Within an ML model of the study of a defect (r2SCAN+rVV10, against HSE06's band edges), H in an interstitial position (H_i) in InSb3Se6 (space group P21/m, #11) (remark: further charges may be stable) is found to have an energy of formation of the defect with the Fermi energy at the gap centre, in the growth limit that favours it of 1.12 eV.
Within ML-HSE, the (-311) surface of Cs8VAs14O3F (space group P1) (from the bulk band edges) is found to have a VBM depth below vacuum of 3.73 eV.